Crystal  Method  Remark  Electron barrier from the first layer into the second [eV]
interface of β-(AlₓGa₁₋ₓ)₂O₃ (x = 0.75) with β-Al₀.₅In₀.₂₅Ga₁.₂₅O₃, coherently strained to (001)-oriented β-Al₀.₅Ga₁.₅O₃  an ML model of a dielectric-dependent hybrid + spin-orbit coupling  this method failed a lab check  -1.15
Ba0.5Ca0.5GeO3/LaAl0.5In0.5O3 on LaGaO3(001)  an ML model of a dielectric-dependent hybrid + spin-orbit coupling  this method failed a lab check  3.95
interface of PbSnₓTi₁₋ₓO₃ (x = 0.5) with LaScO₃, coherently strained to (001)-oriented LaScO₃  an ML model of a dielectric-dependent hybrid + spin-orbit coupling  this method failed a lab check  2.27
interface of SrZrₓSn₁₋ₓO₃ (x = 0.75) with BaSnO₃, coherently strained to (001)-oriented SrTiO₃  an ML model of a dielectric-dependent hybrid + spin-orbit coupling  this method failed a lab check  -2.86
interface of SrₓPb₁₋ₓZrO₃ (x = 0.5) with PbZrₓHf₁₋ₓO₃ (x = 0.5), coherently strained to (001)-oriented SrSnO₃  an ML model of a dielectric-dependent hybrid + spin-orbit coupling  this method failed a lab check  -1.02
interface of KNbₓSb₁₋ₓO₃ (x = 0.5) with LaScO₃, coherently strained to (001)-oriented KTa₀.₅Nb₀.₅O₃  an ML model of a dielectric-dependent hybrid + spin-orbit coupling  this method failed a lab check  2.11
interface of PbSnO₃ with BiScO₃, coherently strained to (001)-oriented YInO₃  an ML model of a dielectric-dependent hybrid + spin-orbit coupling  this method failed a lab check  0.64
Ba0.5Sr0.5HfO3/SrZrO3 on GdScO3(001)  an ML model of a dielectric-dependent hybrid + spin-orbit coupling  this method failed a lab check  -0.12
β-Al0.25In0.25Ga1.5O3/β-Al0.75Ga1.25O3 on β-Al0.25Ga1.75O3(−201)  an ML model of a dielectric-dependent hybrid + spin-orbit coupling  this method failed a lab check  0.50
PbTiO3/LaAl0.5In0.5O3 on LSAT(001)  an ML model of a dielectric-dependent hybrid + spin-orbit coupling  this method failed a lab check  2.79
interface of β-Al₀.₅In₀.₂₅Ga₁.₂₅O₃ with β-AlGaO₃, coherently strained to (001)-oriented β-Al₀.₇₅Ga₁.₂₅O₃  an ML model of a dielectric-dependent hybrid + spin-orbit coupling  this method failed a lab check  0.80
PbSn0.5Ti0.5O3/LaAl0.75Lu0.25O3 on LaAl0.75Lu0.25O3(001)  an ML model of a dielectric-dependent hybrid + spin-orbit coupling  this method failed a lab check  2.27
β-AlGaO3/β-Al0.5In0.25Ga1.25O3 on β-Al1.25Ga0.75O3(001)  an ML model of a dielectric-dependent hybrid + spin-orbit coupling  this method failed a lab check  -0.86
interface of Ca₀.₅Pb₀.₅Zr₀.₅Hf₀.₅O₃ with KTaO₃, coherently strained to (001)-oriented YLuO₃  an ML model of a dielectric-dependent hybrid + spin-orbit coupling  this method failed a lab check  -1.80
KNbO3/PbSnO3 on BaSn0.5Ti0.5O3(001)  an ML model of a dielectric-dependent hybrid + spin-orbit coupling  this method failed a lab check  0.58
interface of SrSnO₃ with LaScO₃, coherently strained to (001)-oriented GdScO₃  an ML model of a dielectric-dependent hybrid + spin-orbit coupling  this method failed a lab check  2.47
interface of LaAlₓY₁₋ₓO₃ (x = 0.75) with AgTaₓNb₁₋ₓO₃ (x = 0.25), coherently strained to (001)-oriented SrTiO₃  an ML model of a dielectric-dependent hybrid + spin-orbit coupling  this method failed a lab check  -3.18
interface of BaSnO₃ with SrZrₓHf₁₋ₓO₃ (x = 0.75), coherently strained to (001)-oriented Ca₀.₅Pb₀.₅HfO₃  an ML model of a dielectric-dependent hybrid + spin-orbit coupling  this method failed a lab check  2.75
interface of β-(InₓGa₁₋ₓ)₂O₃ (x = 0.125) with β-Al₁.₂₅In₀.₅Ga₀.₂₅O₃, coherently strained to (001)-oriented β-Al₀.₅In₀.₂₅Ga₁.₂₅O₃  an ML model of a dielectric-dependent hybrid + spin-orbit coupling  this method failed a lab check  0.59
interface of BaTiO₃ with BaₓCa₁₋ₓSnO₃ (x = 0.5), coherently strained to (001)-oriented PbTiO₃  an ML model of a dielectric-dependent hybrid + spin-orbit coupling  this method failed a lab check  0.09
interface of KₓNa₁₋ₓTaO₃ (x = 0.5) with K₀.₅Ag₀.₅Ta₀.₅Sb₀.₅O₃, coherently strained to (001)-oriented K₀.₅Ag₀.₅NbO₃  an ML model of a dielectric-dependent hybrid + spin-orbit coupling  this method failed a lab check  0.85
interface of LaAlₓIn₁₋ₓO₃ (x = 0.5) with SrTiO₃, coherently strained to (001)-oriented NaTaO₃  an ML model of a dielectric-dependent hybrid + spin-orbit coupling  this method failed a lab check  -2.70
interface of β-AlInₓGa₁₋ₓO₃ (x = 0.5) with β-AlₓIn₁₋ₓGaO₃ (x = 0.5), coherently strained to (2̄01)-oriented β-AlIn₀.₂₅Ga₀.₇₅O₃  an ML model of a dielectric-dependent hybrid + spin-orbit coupling  this method failed a lab check  -0.19
BiGaO3/Y0.5Bi0.5ScO3 on LaScO3(001)  an ML model of a dielectric-dependent hybrid + spin-orbit coupling  this method failed a lab check  1.11
Ba0.5Sr0.5HfO3/SrTiO3 on PbZrO3(001)  an ML model of a dielectric-dependent hybrid + spin-orbit coupling  this method failed a lab check  -2.00
interface of SrSnO₃ with SrHfO₃, coherently strained to (001)-oriented K₀.₅Ag₀.₅Ta₀.₇₅Sb₀.₂₅O₃  an ML model of a dielectric-dependent hybrid + spin-orbit coupling  this method failed a lab check  2.10
Ca0.5Pb0.5Zr0.5Hf0.5O3/BaTiO3 on SrSnO3(001)  an ML model of a dielectric-dependent hybrid + spin-orbit coupling  this method failed a lab check  -2.11
interface of β-(AlₓGa₁₋ₓ)₂O₃ (x = 0.75) with β-Ga₂O₃, coherently strained to (010)-oriented β-Ga₂O₃  an ML model of a dielectric-dependent hybrid + spin-orbit coupling  this method failed a lab check  -1.45
interface of β-(AlₓIn₁₋ₓ)₂O₃ (x = 0.75) with β-Al₀.₇₅In₀.₅Ga₀.₇₅O₃, coherently strained to (010)-oriented β-Al₁.₂₅Ga₀.₇₅O₃  an ML model of a dielectric-dependent hybrid + spin-orbit coupling  this method failed a lab check  -0.92
interface of KTaO₃ with SrSnO₃, coherently strained to (001)-oriented SrTiO₃  an ML model of a dielectric-dependent hybrid + spin-orbit coupling  this method failed a lab check  0.48
K0.5Na0.5Ta0.25Nb0.75O3/Ba0.5Sr0.5Zr0.75Sn0.25O3 on BaZrO3(001)  an ML model of a dielectric-dependent hybrid + spin-orbit coupling  this method failed a lab check  2.42
interface of SrZrₓSn₁₋ₓO₃ (x = 0.75) with SrₓPb₁₋ₓZrO₃ (x = 0.5), coherently strained to (001)-oriented Ca₀.₅Pb₀.₅Hf₀.₇₅Sn₀.₂₅O₃  an ML model of a dielectric-dependent hybrid + spin-orbit coupling  this method failed a lab check  -0.70